# A fitted model's guesses for real and hypothetical materials (not calculations)

| Formula | Symmetry | Method | Result |
|---|---|---|---|
| HgAl4As4S | R3m | ML-r2SCAN, quasi-harmonic to first order | mean linear thermal expansion at 300 K by r2SCAN 5.1 10⁻⁶/K |
| tetragonal Re2Al3Si | P4mm | ML-r2SCAN, quasi-harmonic to first order | mean linear thermal expansion at 300 K by r2SCAN 7.0 10⁻⁶/K |
| orthorhombic Ru3GeO8 | Immm | ML-r2SCAN | mean linear thermal expansion at 300 K 4.5 ppm/K |
| monoclinic Na3AlO3 | P21/c | ML-r2SCAN, quasi-harmonic to first order | mean linear thermal expansion at 300 K by r2SCAN 18.8 10⁻⁶/K |
| Be4BPS4 | Pmn21 | ML-r2SCAN+rVV10, quasi-harmonic to first order | mean linear thermal expansion at 300 K by r2SCAN 5.9 10⁻⁶/K |
| orthorhombic actinium(III) fluoride | Pnma | ML-r2SCAN, quasi-harmonic to first order | mean linear thermal expansion at 300 K by r2SCAN 14.4 10⁻⁶/K |
| triclinic Fe5Ni4Cu | P-1 | ML-r2SCAN | mean linear thermal expansion at 300 K 12.1 ppm/K |
| tetragonal Ta5Zn3 | I4/mcm | ML-r2SCAN | mean linear thermal expansion at 300 K 7.5 ppm/K |
| monoclinic Sr4IrRuO10 | Cm | ML-r2SCAN | mean linear thermal expansion at 300 K 9.9 ppm/K |
| AcAgOSe | C2 | ML-r2SCAN, quasi-harmonic to first order | mean linear thermal expansion at 300 K by r2SCAN 13.1 10⁻⁶/K |
| hexagonal Pd6Ga2As | P-62m | ML-r2SCAN, quasi-harmonic to first order | mean linear thermal expansion at 300 K by r2SCAN 14.6 10⁻⁶/K |
| tetragonal Th2Pd | I4/mcm | ML-r2SCAN | mean linear thermal expansion at 300 K 10.3 ppm/K |
| orthorhombic LaYCdSe4 | Imma | ML-r2SCAN | mean linear thermal expansion at 300 K 7.1 ppm/K |
| monoclinic TlTaO4 | Cc | ML-r2SCAN, quasi-harmonic to first order | mean linear thermal expansion at 300 K by r2SCAN 6.4 10⁻⁶/K |
| tetragonal Ta2Fe6C | I4/mmm | ML-r2SCAN | mean linear thermal expansion at 300 K 7.1 ppm/K |
| cubic strontium pyrotantalate | Fd-3m | ML-r2SCAN, quasi-harmonic to first order | mean linear thermal expansion at 300 K by r2SCAN 7.6 10⁻⁶/K |
| monoclinic Sc4Co3Bi3O16 | C2 | ML-r2SCAN, quasi-harmonic to first order | mean linear thermal expansion at 300 K by r2SCAN 7.5 10⁻⁶/K |
| monoclinic bismuth orthovanadate | P21/c | ML-r2SCAN | mean linear thermal expansion at 300 K 9.7 ppm/K |
| Ta4Nb4AsS | P3m1 | ML-r2SCAN+rVV10 | mean linear thermal expansion at 300 K 6.8 ppm/K |
| tetragonal lead diselenide | I4/mcm | ML-r2SCAN, quasi-harmonic to first order | mean linear thermal expansion at 300 K by r2SCAN 21.9 10⁻⁶/K |
| tetragonal CdGaAlS4 | I-4 | ML-r2SCAN+rVV10 | mean linear thermal expansion at 300 K 6.7 ppm/K |
| hexagonal WU2 | P63/mmc | ML-r2SCAN | mean linear thermal expansion at 300 K 6.5 ppm/K |
| orthorhombic ScNi2Al4 | Pnma | ML-r2SCAN, quasi-harmonic to first order | mean linear thermal expansion at 300 K by r2SCAN 10.8 10⁻⁶/K |
| rhombohedral dibismuth tritelluride | R-3m | ML-r2SCAN+rVV10 | mean linear thermal expansion at 300 K 13.3 ppm/K |
| monoclinic Sm2ZrO5 | P21/c | ML-r2SCAN | mean linear thermal expansion at 300 K 8.0 ppm/K |
| Ca8Nd3Y9Mg8 | P2/c | ML-r2SCAN, quasi-harmonic to first order | mean linear thermal expansion at 300 K by r2SCAN 14.2 10⁻⁶/K |
| monoclinic In7GaO12 | C2/c | ML-r2SCAN | mean linear thermal expansion at 300 K 6.7 ppm/K |
| monoclinic thorium monosilicide | P2/m | ML-r2SCAN, quasi-harmonic to first order | mean linear thermal expansion at 300 K by r2SCAN 8.2 10⁻⁶/K |
| cubic HfPdPtGa | F-43m | ML-r2SCAN, quasi-harmonic to first order | mean linear thermal expansion at 300 K by r2SCAN 13.1 10⁻⁶/K |
| CaSi3Ni12Ge3 | F-43m | ML-r2SCAN, quasi-harmonic to first order | mean linear thermal expansion at 300 K by r2SCAN 13.4 10⁻⁶/K |
| trigonal LuTi7Ge14N15 | P-31m | ML-r2SCAN | mean linear thermal expansion at 300 K 8.1 ppm/K |
| Cd6In3Cu2AgS12 | R-3 | ML-r2SCAN | mean linear thermal expansion at 300 K 9.9 ppm/K |